(100)-oriented Al$_{2}$Ca$_{2}$Se$_{5}$ surface (P2$_{1}$2$_{1}$2$_{1}$, #19), from the bulk band edges; ML-HSE06; EA 2.6 eV
BeP (Pbca), (100) surface, from the bulk band edges; ML-r2SCAN; EA 4.3 eV